Machine-learning estimates, not calculations

crystal; method; work of separation [J/m²]
MoSi2 (101) (I4/mmm)/NiAs (10-10) (P63/mmc) stack; ML-r2SCAN+rVV10; 2.2